# Predictions of a model fitted to DFT for real and hypothetical materials

non-crystalline (P2O5)0.37(SiO2)0.493(BaO)0.137 by ML-r2SCAN with HSE06's shift (remark: a learned potential made the glass; this method failed a lab check) → estimated optical band gap E_g from the Tauc plot 7.31 eV
non-crystalline (Nb2O5)0.476(B2O3)0.229(Na2O)0.2(TiO2)0.095 by ML-r2SCAN+rVV10 (remark: a learned potential made the glass) → formation energy E_f -2.72 eV atom⁻¹
cubic Laves phase GdRh2 by ML-r2SCAN meta-GGA (remark: without LO-TO splitting) → maximum zone-center phonon frequency (no LO-TO splitting) 246 cm^-1
LaC2/ZnS (001) interface by ML-r2SCAN meta-GGA → specific interfacial energy -1.19 J/m^2
BiFeO3 (bismuth iron oxide) (Pnma), (110)-oriented surface, from the bulk band edges by ML-HSE06 hybrid DFT → ionisation energy 6.02 eV
GaP/In0.625Ga0.375As heterojunction on a (110) GaAs substrate by ML-HSE06 + SOC (remark: this method failed a lab check) → valence-band offset (GaP minus In0.625Ga0.375As) -0.62 eV
Pm (0001) (P6_3/mmc) on MgAl2C2 (10-11) (P-3m1), lattice match 3 by ML-r2SCAN+rVV10 with HSE06 band edges (remark: this method failed a lab check; 4f levels left out) → n-type barrier height 1.27 eV
Pb(001) on Li3PO4(110) (lithiophosphate structure) by ML-r2SCAN+rVV10 (remark: this method failed a lab check) → ideal work of separation (W_sep) 0.25 J/m^2
Zn2PN3 (100) (Cmc2_1)/ZnGa2O4 (100) (Fd-3m) junction by ML-r2SCAN+rVV10 (remark: this method failed a lab check) → separation work 2.11 J/m^2
PbGd8O13 (C2/m) by ML-r2SCAN meta-GGA → m_h 4.5 m_0
In4GaNi4Rh3O16 (P31m) by ML-r2SCAN+U (remark: without LO-TO splitting) → maximum zone-center phonon frequency (no LO-TO splitting) 667 cm^-1
BaAl2PdAu12 (C2/m) by ML-r2SCAN meta-GGA → estimated VBM–CBM gap 0.00 eV